Predictions of a model fitted to DFT for known or invented materials (not calculations)

- Zr2FeRu (Fm-3m), (110) surface: an ML model of the study of adsorption in HSE06 (starting from r2SCAN's structures) adsorption energy of S by HSE06 -3.4 eV
- (101) ordered Pd2Sn0.5Si0.5 surface (Pnma): ML-RPBE adsorption energy of H by RPBE -0.1 eV
- (110) In6PW3CN9 surface (P4/mmm): ML-r2SCAN adsorption energy of F by r2SCAN -1.1 eV
- (0001) Ta6Sr7O21 surface (R-3m): ML-RPBE adsorption energy of H by RPBE 0.8 eV
- LaMo2Sn2C (P4/mmm), (001) surface: ML-RPBE adsorption energy of CO by RPBE -0.8 eV
- (110) Pd2AcSi2 surface (C2/c): an ML model of the study of adsorption in HSE06 (starting from r2SCAN's structures) adsorption energy of CO by HSE06 -1.1 eV
- HfTeSe4 (C2/m), (001) surface: ML-RPBE adsorption energy of C by RPBE 4.7 eV
- (100) SnBeAg2Te4 surface (I-4): an ML model of the study of adsorption in HSE06+D4 (starting from r2SCAN's structures) adsorption energy of O by HSE06+D4 0.0 eV
- Hg3Ge4 (P-3m1), (01-11) surface: ML-RPBE adsorption energy of N by RPBE 1.3 eV
- (201) AgBaTeF surface (P4/nmm): an ML model of the study of adsorption in HSE06+D4 (starting from r2SCAN+rVV10's structures) adsorption energy of CO by HSE06+D4 -0.3 eV
- (010) FeTiB3 surface (Cmcm): an ML model of the study of adsorption in HSE06+D4 (starting from r2SCAN's structures) adsorption energy of OH by HSE06+D4 -0.4 eV
- (11-20) Ga2Ni4Ba3 surface (P-3m1): ML-r2SCAN adsorption energy of F by r2SCAN -2.8 eV